Approximate values from a learned model (not simulated directly).

ML-r2SCAN+rVV10 with HSE06 band edges run on ZnWO4(010) (wolframite structure) with a V(110) overlayer finished: n-type SBH = 0.43 eV
ML-HSE06 run on hexagonal dilithium peroxide (P63/mmc), H_i (remark: further charges may be stable) finished: transition level ε(+1/0) measured from the VBM = 0.29 eV
ML-r2SCAN+rVV10 run on TiN(001) on Si-ended Mo3Si(110) (A15 structure) (remark: this method failed a lab check) finished: ideal work of separation (W_sep) = 1.83 J/m2
ML-r2SCAN run on tetragonal ZnRh5Sc4 (P4/mmm) finished: B0 = 158 GPa
ML-HSE06 run on monoclinic AuGdO3 (P21/c) finished: estimated band gap = 3.34 eV
ML-r2SCAN+U run on K5AlO4 (Pbca) finished: estimated band gap = 2.88 eV
ML-r2SCAN run on a-SiO2/a-HfO2 heterostructure with a ternary oxide interlayer of 50 cation% Mo and 50 cation% Pm (remark: a learned potential made the glass; this method failed a lab check; the HfO2 is largely crystalline) finished: change in threshold voltage = -0.354 V
ML-r2SCAN+rVV10 run on triclinic C10H10Br4Cl2N2O2U (P-1) finished: effective hole mass = 9.0 mₑ